A fitted model's guesses for known or invented materials (not simulated directly)

| Compound | Symmetry | Theory | Remark | Highest optical phonon frequency at Γ [cm^-1] |
|---|---|---|---|---|
| K2Te | Fm-3m | ML-r²SCAN | without LO-TO splitting | 120 |
| PH42C36N | P-1, triclinic | ML-r2SCAN+rVV10 | without LO-TO splitting | 3334 |
| Na4TaNb3O12 | R3, rhombohedral | ML-r²SCAN | without LO-TO splitting | 915 |
| Li2SnGeS4 | I-42m, tetragonal | ML-r2SCANh | without LO-TO splitting | 396 |
| TbSb | F-43m, cubic | ML-HSE06+D3 | without LO-TO splitting | 149 |
| BaZnF4 | Pnma, orthorhombic | ML-r²SCAN | without LO-TO splitting | 502 |
| NaPr(SeO4)2 | P-1 | ML-r²SCAN | without LO-TO splitting | 936 |
| LiBa3RuO6 | P-1, triclinic | ML-r2SCAN0 | without LO-TO splitting | 690 |
| Cd4TeS3 | Pmm2, orthorhombic | ML-r2SCAN+rVV10 | without LO-TO splitting | 283 |
| Pa2MnInO7 | Cmm2 | ML-r2SCAN+U | without LO-TO splitting | 687 |
| GdTiTaO6 | Pna21, orthorhombic | ML-r²SCAN | without LO-TO splitting | 856 |
| BaSeO3 | P21/m, monoclinic | ML-r²SCAN | without LO-TO splitting | 801 |